Throughout this document, values are a machine-learned model's estimates of what the named functional would produce, not calculations or measurements. Some random noise has been added.

Entry for V_As-Ni_Ga in GaAs (gallium(III) arsenide): estimated HSE06 E_bind (neutral defects, positive = bound) = about 1.0 eV.
The estimated HSE06 number for the binding energy of the complex (energy released on pairing) for neutral pair from neutral constituents of a complex of a substitutional silver impurity at the aluminum site and a substitutional nitrogen impurity at the oxygen site in rhombohedral perovskite AlLaO3 is about 0.55 eV.
[estimated HSE06] The complex binding energy (neutral pair from neutral constituents, energy cost of separating the pair) for a C atom occupying a F lattice site next to the vanadium interstitial in cubic CaF2 is 6.38 eV.
The table lists the estimated HSE06 binding energy (positive if they attract) (between neutral defects) for Mg replacing Ga adjacent to an Al interstitial in beta-Ga<sub>2</sub>O<sub>3</sub> (C2/m, monoclinic) as 4.93 eV.
Q: What is the estimated HSE06 pair binding energy (positive = bound) for neutral defects for a pair made of a Re-on-W substitution and an As-on-W substitution in 2H-S2W? A: 0.63 eV.
For Ni on Ga's site next to interstitial vanadium in zinc-blende GaP (F-43m), the E_b for neutral pair from neutral constituents (positive = bound) expected from estimated HSE06 is 2.1 eV.
Turning to the Br(Se)–Zr(i) pair in 2H-tungsten(IV) selenide, the estimated HSE06 binding energy (neutral pair from neutral constituents, energy cost of separating the pair) amounts to about 0.11 eV.
Going by estimated HSE06, the E_bind (neutral pair from neutral constituents, positive = bound) for the oxygen vacancy neighboring a sulfur interstitial in alpha-aluminum(III) oxide (R-3c) should be about 11.0 eV.
Estimated HSE06 binding energy Eb (energy released on pairing) for neutral defects for the complex formed by antimony incorporated on the oxygen sublattice and silicon incorporated on the lanthanum sublattice in hexagonal lanthanum(III) oxide (P-3m1): 3.8 eV.
System: a S_P-Te_P pair in zinc-blende InP; functional: estimated HSE06; complex binding energy (neutral defects, positive = bound): 0.6 eV.
For the complex binding energy for neutral pair from neutral constituents (isolated defects minus complex) of the complex formed by Br on the O site and Cr on the Sn site in rutile SnO2 (No. 136), estimated HSE06 yields 3.2 eV.
The predicted association energy (neutral pair from neutral constituents, positive means attraction) for Cd on Ga's site next to interstitial F in zinc-blende GaAs (F-43m), using estimated HSE06, is 0.8 eV.
The estimated HSE06 number for the binding energy (positive if they attract) (between neutral defects) of the Hf-As pair (Hf$_\text{i}$–As$_\text{Ti}$) in anatase titanium dioxide is 1.55 eV.
Modelling a complex of Cd replacing B and vanadium replacing B in cubic boron arsenide with estimated HSE06, one finds that the E_bind (neutral pair from neutral constituents, isolated defects minus complex) is about 1.88 eV.
Entry for the W–Cu complex (Wᵢ–Cuᵢ) in red copper oxide (Pn-3m, No. 224): estimated HSE06 E_bind (> 0 is attractive) for neutral pair from neutral constituents = about 1.09 eV.
If estimated HSE06 is used for the Mn_i-Ni_i associate in alpha-aluminium oxide, the resulting binding energy (positive if they attract) (between neutral defects) is 1.0 eV.
